# Machine-learning estimates for real and hypothetical materials (not calculations)

Q: What does ML-r2SCAN+U, with HSE06's ε∞ give for Li5Fe3Bi2O10 [P1]?
A: The ε(0) is 22.2.

Task: estimate the ML-r2SCAN+rVV10 result for GdMgNi3B [P6/mmm].
Answer: mean linear CTE at 300 K 10.5 ppm/°C

Task: estimate the ML-DFT-r2SCAN result for the interchange of one Sc atom and one V atom in ScVO4 [I4_1/a] (charge: 0).
Answer: site-exchange energy for two neighboring atoms 3.08 eV

Q: What does ML-DFT-HSE06 give for Li10B14O25Cl2 [F23]?
A: The predicted band gap Eg is 8.28 eV.